Source of all values: a machine-learned model estimating the named method's output, not calculations or measurements. Some random noise has been added.

When a layer of Au(111) on a substrate of NbN(001) (rock salt structure) with 0.62 ML of F sandwiched between them (remark: this method has passed no lab check, and failed one on pairs that react) is treated with ML-r2SCAN+rVV10, the separation energy per unit area (after relaxation, impurity kept on the side that minimizes the energy) is 0.3 J/m².
According to ML-r2SCAN+rVV10, the interfacial work of separation (both surfaces relaxed, impurity retained by the one that binds it more strongly) for an interface holding P impurities at 7.6e14 cm⁻² between Bi(0001) and ruthenium diboride-type RuB2(110) (remark: this method has passed no lab check, and failed one on pairs that react) equals 0.7 J/m².
The ML-r2SCAN+rVV10 separation energy per unit area (after relaxation, impurity kept on the side that minimizes the energy) for a layer of TiN(001) on a substrate of C-ended W2C(110) (ζ-Fe2N structure) with 11.3 atoms/nm² of Al sandwiched between them (remark: this method has passed no lab check, and failed one on pairs that react) is 1.92 J/m².
Q: What is the ML-HSE06 pair binding strength (energy by which the neutral pair lies below its separate neutral constituents) for a single Al interstitial immediately neighbouring one Hf atom in an interstitial position in zinc-blende ZnSe? A: about 1.49 eV.
The interstitial binding energy (relative to the existing neutral cluster and a distant neutral interstitial, positive if bound) obtained with ML-HSE06 for an interstitial Mn atom bound to the vacancy-dopant cluster Al2V in Ge is 2.7 eV.
System: the Tl(0001)/MoSi2(101) (molybdenum disilicide structure) stack with N at 0.44 monolayer coverage between the layers (remark: this method has passed no lab check, and failed one on pairs that react); functional: ML-r2SCAN+rVV10; work of separation (relaxed, with the impurity staying on whichever surface gives the lower energy): 1.4 J/m2.
Q: What is the ML-HSE06 complex binding energy (sum of the two neutral formation energies minus that of the neutral pair) for an extra Fe atom between lattice sites with Pt on the Ge sublattice as its nearest neighbour in SiGe, ordered as zinc blende (the real alloy is random)? A: about 1.6 eV.
With ML-r2SCAN+rVV10, the relaxed work of adhesion for a film of Cu(111) on Y2O3(110) (bixbyite structure) with an amount of Mg equivalent to 0.64 ML at the interface (remark: this method failed a lab check: a work of adhesion's change between two substrates) is 1.1 J/m².
Using ML-r2SCAN, we find that the work of separation (relaxed, with the impurity staying on whichever surface gives the lower energy) for C49-type TiSi2(010) covered first with O at an areal density of 6.2 nm^-2 and then with Al3Sc(111) (remark: not checked against measurements) is 1.4 J/m².
Checked the ML-r2SCAN+rVV10 impurity-modified work of separation for a film of Ta(110) on N-ended Ta2N(11-21) (ε-Fe2N structure) with 1.2e15 N atoms per square centimetre at the interface (remark: this method has passed no lab check, and failed one on pairs that react) and got 2.47 J/m².
ML-HSE06 neutral-pair binding energy for a pair of adjacent defects in SiGe, ordered as zinc blende (the real alloy is random) comprising a single Zr atom replacing Si and Br at a site normally held by Ge: about 2.4 eV.
Question: For NaF(110) (rock salt structure) coated with Al(001), with an amount of P equivalent to 0.18 ML at the boundary (remark: this method failed a lab check: a work of adhesion's change between two substrates), what is the relaxed work of adhesion in ML-r2SCAN+rVV10? Answer: about 0.4 J/m2.
According to ML-HSE06, the binding energy for SiGe with B substituting for Ge sitting right next to Pd at an interstitial site (remark: all defects neutral) equals 1.18 eV.
Based on ML-r2SCAN, the bulk-to-interface transfer energy (dopant energy at the best interface site minus that in the semiconductor) for one Mn atom in an interstitial position at the TiAl/SiGe(110) interface (remark: an idealized interface) is estimated at about -2.3 eV.
For one Ru atom in an interstitial position at the interface between amorphous Zr0.7La0.3O1.85 and Si(001) (remark: an idealized interface; a learned potential made the glass), we find the ML-r2SCAN segregation energy (best interface site versus semiconductor bulk, negative values favour pile-up) to be about 0.1 eV.
This section concerns fluorite CaF2 with the Ge_Ca substitutional defect sitting right next to Br substituting for F, whose binding energy (separated minus paired, all defects neutral) in ML-HSE06 is 0.39 eV.
At the ML-r2SCAN level, the relaxed work of separation (impurity left on the energetically preferred surface) for the Mg(0001)/NbC(001) (rock salt structure) interface with 1.25 ML of Mn (remark: not checked against measurements) is 2.9 J/m2.
